Provenance: each value below was estimated by a machine-learned model emulating the named method, and none was calculated or measured. Some random noise has been added.

What does estimated r2SCAN give for the relaxed separation work (lower of the values for leaving the impurity on the film or on the substrate) of a film of Cu(001) on zircon-type HfSiO4(101) with O impurities at 6.0e14 cm⁻² at the interface (remark: not checked against measurements)? about 0.7 J/m².
With estimated r2SCAN, the segregation energy per atom (most stable interface position minus a position inside the semiconductor) for S substituting for Si at the Si(110) face beneath a layer of Ag (remark: an idealized interface) is about -2.1 eV.
Q: What is the estimated HSE06 pair stabilization energy (energy saved by combining two neutral defects into a neutral complex) for ZrO2 (P21/c) with one Cl atom in an interstitial position sitting right next to Hf on the Zr sublattice? A: 1.2 eV.
Estimated r2SCAN work of separation (relaxed separated slabs minus the joined interface, per unit area, with the impurity on its preferred side) for a layer of Sn(100) on a substrate of baddeleyite-type HfO2(001) with 9.5e14 Zr atoms per square centimetre sandwiched between them (remark: not checked against measurements): 2.08 J/m2.
The estimated HSE06 data give the pair binding energy (energy of the isolated neutral defects minus that of the neutral pair) for the Br-on-Si substitution as a nearest neighbour of the W-on-Ge substitution in SiGe (F-43m) as 1.7 eV.
For the segregation energy (best interface site versus semiconductor bulk, negative values favour pile-up) of Sc at an interstitial site at the boundary between Si(001) and a film of Re2P (relaxed from COD 9009204) (remark: an idealized interface), estimated r2SCAN yields about -3.0 eV.
Note on the nearest-neighbour pair of the H-on-Te substitution and interstitial Na in zinc-blende ZnTe: neutral complex binding energy with estimated HSE06 is about 1.66 eV.
The short answer is that the estimated HSE06 association energy (energy released on pairing, with all species neutral) for a single Sc interstitial immediately neighbouring an interstitial W atom in zinc-blende GaP is about 1.0 eV.
We report the estimated r2SCAN work of separation after relaxation for CuAu(101) on C49-type TiSi2(010) with 2.4 atoms/nm² of H between them (remark: not checked against measurements) as about 2.10 J/m2.
The value we adopt for the estimated HSE06 capture energy (drop in energy on adding one neutral interstitial to the neutral cluster) of the complex formed when an extra Ti atom between lattice sites joins a vacancy decorated with three In on adjacent substitutional sites in germanium is 1.8 eV.
In estimated HSE06, the pair stabilization energy (energy saved by combining two neutral defects into a neutral complex) associated with B on the Si sublattice immediately neighbouring substitutional La on the Ge site in SiGe, ordered as zinc blende (the real alloy is random) is about 0.6 eV.
For S at a site normally held by O directly beside one H atom in an interstitial position in monoclinic HfO2, the estimated HSE06 pair dissociation energy (energy needed to split the neutral pair into isolated neutral defects) is 0.30 eV.
The entry for a film of TiN(001) on WC-ended ζ-Fe2N-type W2C(110) with H at a coverage of 0.50 ML at the interface (remark: not checked against measurements) records the estimated r2SCAN work of separation after relaxation as about 1.0 J/m2.
Question: For a defect pair in ZnSe with an extra Co atom between lattice sites next to a single Al atom replacing Zn, what is the binding energy (neutral pair relative to its separate neutral parts, positive if bound) in estimated HSE06? Answer: about 0.8 eV.
The short answer is that the estimated r2SCAN segregation energy (energy change on moving the dopant from inside the semiconductor to its most stable interface site) for an interface between Mo8P5 and Ge(001) containing a single In atom replacing Ge (remark: an idealized interface) is about -0.9 eV.
